* GaAs0.375P0.625/Al0.25Ga0.75As0.625Sb0.375 on GaP(110): ML-HSE06 + SOC (remark: this method failed a lab check) electron barrier from the first layer into the second -0.40 eV
* monolayer α-In2Se3 (octahedral In down) on W(110): ML-r2SCAN+rVV10 unrelaxed work of separation 5.17 J/m²